Surrogate-model predictions

P6/mmm HfB2(10-11) on Fm-3m Ni(110) by surrogate r2SCAN+rVV10 -> work of separation 3.8 J m-2
W5Si3-type Mo5Si3(101) with an Al(111) overlayer by surrogate r2SCAN+rVV10 (remark: this method has passed no lab check, and failed one on pairs that react) -> work of separation 3.3 J m-2
P-1 Mg2V2O7(010) on R-3c LaAlO3(10-14) by surrogate r2SCAN+rVV10 -> work of separation 1.4 J m-2
Tl(0001)/BaAg5(0001) by surrogate r2SCAN+rVV10 -> work of separation 1.4 J m-2
AlInP2(100) [zincblende (110)]/NaCl(100) by surrogate r2SCAN+rVV10 -> work of separation 0.4 J m-2
Pa(101)/CaMgC2O6(10-14) by surrogate r2SCAN+rVV10 (remark: this method failed a lab check: work of separation) -> work of separation 1 J m-2
TaRu(101)/NdHg(110) by surrogate r2SCAN+rVV10 -> work of separation 2.9 J m-2
Al(111)/KLaTe2(10-14) by surrogate r2SCAN+rVV10 (remark: this method failed a lab check: work of separation) -> work of separation 0.5 J m-2
LaTaO4(001)/La2Hf2O7(110) by surrogate r2SCAN+rVV10 -> work of separation 1.2 J m-2
P4/mmm FePt(001) on P42/mnm MgH2(110) by surrogate r2SCAN+rVV10 (remark: this method failed a lab check: work of separation) -> work of separation 2.8 J m-2
Zr5Te4(100)/LuMg(110) by surrogate r2SCAN+rVV10 -> work of separation 1.4 J m-2
Ia-3 Lu2O3(110) on Pnma Mg2SiO4(010) by surrogate r2SCAN+rVV10 -> work of separation 1.8 J m-2
K2Se(110)/Rb2S(110) by surrogate r2SCAN+rVV10 -> work of separation 0.7 J m-2
YB4(001)/Al(110) by surrogate r2SCAN+rVV10 -> work of separation 2.8 J m-2
AlGaAs2(112) [zincblende (110)]/NaInSe2(10-14) by surrogate r2SCAN+rVV10 -> work of separation 0.6 J m-2
Ti3AlN(110)/InGaO3(10-10) by surrogate r2SCAN+rVV10 (remark: this method failed a lab check: work of separation) -> work of separation 3.3 J m-2
Bi(0001)/CsCl(110) by surrogate r2SCAN+rVV10 (remark: this method failed a lab check: work of separation) -> work of separation 0.2 J m-2
CaO(100)/AlN(10-10) by surrogate r2SCAN+rVV10 -> work of separation 1.4 J m-2
YGe(010)/Sc2Se3(001) by surrogate r2SCAN+rVV10 (remark: this method failed a lab check: work of separation) -> work of separation 1.2 J m-2
SrMg2Bi2(0001)/RbSmSe2(10-14) by surrogate r2SCAN+rVV10 -> work of separation 0.7 J m-2
P4/nmm TaMoN(001) on I4/mmm Y2BiO2(001) by surrogate r2SCAN+rVV10 -> work of separation 1.7 J m-2
Pb(100)/Al2TiO5(011) by surrogate r2SCAN+rVV10 (remark: this method failed a lab check: work of separation) -> work of separation 0.3 J m-2
P63/mmc AlTi4N3(0001) on Pm-3m PrB6(111) by surrogate r2SCAN+rVV10 -> work of separation 4 J m-2
PaAs(100)/CuGaSe2(110) by surrogate r2SCAN+rVV10 (remark: this method failed a lab check: work of separation) -> work of separation 1.3 J m-2
TiSi2(010) (C54 type) with a Nb(110) overlayer by surrogate r2SCAN+rVV10 (remark: this method has passed no lab check, and failed one on pairs that react) -> work of separation 3.9 J m-2
Cmcm CrB(010) on Fd-3m MgSc2S4(100) by surrogate r2SCAN+rVV10 (remark: this method failed a lab check: work of separation) -> work of separation 1.4 J m-2
YH2(111)/ZnV2O6(201) by surrogate r2SCAN+rVV10 (remark: this method failed a lab check: work of separation) -> work of separation 2.8 J m-2
Fm-3m HfN(100) on P63/mmc MoS2(0001) by surrogate r2SCAN+rVV10 (remark: this method failed a lab check: work of separation) -> work of separation 1.2 J m-2
MoSi2(001)/hexagonal NbN(10-11) by surrogate r2SCAN+rVV10 -> work of separation 3.5 J m-2
YH2(110)/CaGeN2(001) by surrogate r2SCAN+rVV10 (remark: this method failed a lab check: work of separation) -> work of separation 2 J m-2
Ru(0001)/ZnTe(110) by surrogate r2SCAN+rVV10 (remark: this method failed a lab check: work of separation) -> work of separation 1.9 J m-2
cuprite-type Cu2O(111) with a TiN(001) overlayer by surrogate r2SCAN+rVV10 (remark: this method failed a lab check: a work of adhesion's change between two substrates) -> work of separation 1.5 J m-2